Approximate values from a learned model for known or invented materials:

* Ta3Ru8Al3Sn2(1 1 0) (No. 221): ML-r2SCAN+rVV10 specific surface energy 2.8 J m-2
* LuSiO(20-25) (No. 166): ML-r²SCAN VBM depth below vacuum 3.8 eV
* CaGa2As2 (No. 14): ML-HSE electronic dielectric constant 11
* crystalline AlWN2 on amorphous ZrO2 with 2 O/nm² between them: ML-r²SCAN (remark: a learned potential made the glass; this method failed a lab check) effective work function (EWF) 3.8 eV
* Pd3Au(1 1 0) (No. 221): ML-BEEF-vdW, on RPBE's structures E_ads(O) from BEEF-vdW 1.4 eV
* amorphous Si31Te36Se33: ML-r2SCAN+rVV10 (remark: a learned potential made the glass) Young's modulus 14 GPa
* CoGe7 (No. 166): ML-r²SCAN ħω_p 3.1 eV
* SiO2/HfO2 (amorphous, oxide dipole layer with Mo/V = 75/25): ML-r²SCAN (remark: a learned potential made the glass; this method failed a lab check; the HfO2 is largely crystalline) ΔVt -0.24 V